ML estimates (not first-principles results):

| compound | symmetry | case | theory | remark | result |
|---|---|---|---|---|---|
| amorphous Si-Al-O-N (cation ratio Si:Al = 51:49, N/(N+O) = 0.08) | - | - | ML-r2SCAN+rVV10 | a learned potential made the glass | formation energy -2.87 eV/atom |
| amorphous Ge61Se32Lu7 | - | - | ML-r2SCAN+rVV10 | a learned potential made the glass | Young's modulus 52.4 GPa |
| Ga$_{0.4375}$In$_{0.5625}$As/GaSb, pseudomorphic on InP(001) | - | - | ML-HSE06 + SOC | this method failed a lab check | hole barrier from the first layer into the second -0.82 eV |
| cubic MgAl$_2$O$_4$(110)/orthorhombic Au$_2$O$_3$(010) stack | - | - | ML-r2SCAN+rVV10 with HSE06 band edges | - | valence offset (film less substrate) -0.81 eV |
| a-Ca$_{61}$Cu$_{39}$ | - | - | ML-r2SCAN | a learned potential made the glass; the modulus is about 15% above a fully relaxed glass's | Young's modulus 25.2 GPa |
| VNS | R-3m | - | ML-r2SCAN+rVV10 | - | bulk modulus 61 GPa |
| single-layer PtTe$_2$/NbC(100) interface | - | - | ML-r2SCAN+rVV10 with HSE06 band edges | this method failed a lab check | electron barrier 0.50 eV |
| monolayer SnS2 on VS2 | - | - | ML-r2SCAN+rVV10 with HSE06 band edges | this method failed a lab check | electron barrier 0.61 eV |
| tetragonal LaRhSb$_2$(101) surface | P4/nmm, tetragonal | - | ML-r2SCAN+rVV10 | - | surface energy 0.97 J/m2 |
| monoclinic C$_{10}$H$_{18}$O$_4$S$_2$ | P2$_1$/c, monoclinic | - | ML-r2SCANh | without LO-TO splitting | top optical phonon 3195 cm-1 |
| Sb(0001)/Sr-terminated SrHfO$_3$(010) (orthorhombic perovskite structure) | - | - | ML-r2SCAN+rVV10 | this method failed a lab check | work of separation 0.36 J/m² |
| Ca2(O2)F2 | C2/m | (001) surface, from the bulk band edges | ML-HSE06 | - | ionization energy 6.34 eV |